formula  method  remark  Young's modulus [GPa]
Zr55Si30H15 glass (density 2.324 g/cm³)  ML-r²SCAN+rVV10  a learned potential made the glass  129
Zr44H56 glass (density 2.115 g/cm³)  ML-r²SCAN+rVV10  a learned potential made the glass  117